Machine-learning estimates, not calculations

[estimated r²SCAN+rVV10] F-43m SiC(110)/Fm-3m BaS(100) interface: ideal work of separation = 1.29 J/m2
[estimated r²SCAN+rVV10] Ta(110) in contact with pseudobrookite-structured Ta3N5(110) (remark: this method failed its lab check): ideal work of separation = 3.1 J/m2
[estimated r²SCAN+rVV10] P21/m ZrS3(001) on R-3m CsICl2(11-20): ideal work of separation = 0.21 J/m2
[estimated r²SCAN+rVV10] C2/m TaAs2(20-1)/Pnma Co2Si(101) interface: ideal work of separation = 3.24 J/m2
[estimated r²SCAN+rVV10] Fm-3m Cu(111)/Immm Ti3B4(001) interface: ideal work of separation = 3.14 J/m2
[estimated r²SCAN+rVV10] La(111) in contact with anti-anatase-structured Mo2N(100) (remark: this method has passed no lab check, and failed one on pairs that react): ideal work of separation = 2.56 J/m2
[estimated r²SCAN+rVV10] P63/mmc InGaO3(0001)/Pm-3m CsPbBr3(110) interface: ideal work of separation = 0.55 J/m2
[estimated r²SCAN+rVV10] Pm-3m SrHg(100)/C2/m NbAs2(20-1) interface: ideal work of separation = 2.24 J/m2
[estimated r²SCAN+rVV10] Fm-3m Ar(100)/I-42d AgInTe2(110) interface: ideal work of separation = 0.14 J/m2
[estimated r²SCAN+rVV10] Fm-3m ZrO2(111) on Fm-3m Li2S(111): ideal work of separation = 0.52 J/m2
[estimated r²SCAN+rVV10] P6/mmm HfB2(0001)/R-3c Al2O3(0001) interface (remark: this method failed a lab check: work of separation): ideal work of separation = 1.84 J/m2
[estimated r²SCAN+rVV10] Fm-3m Ni(111)/Fm-3m HfC(100) interface: ideal work of separation = 2.83 J/m2
[estimated r²SCAN+rVV10] Pm-3m NdZn(111)/Pm-3m HfRu(111) interface: ideal work of separation = 3.59 J/m2
[estimated r²SCAN+rVV10] Pm-3m SrTl(110) on Fm-3m VN(100): ideal work of separation = 1.28 J/m2
[estimated r²SCAN+rVV10] Pm-3m ScAl3(110)/P6/mmm ZrB2(10-11) interface: ideal work of separation = 2.81 J/m2
[estimated r²SCAN+rVV10] Fm-3m NaH(100)/Pca21 ZrO2(100) interface: ideal work of separation = 0.68 J/m2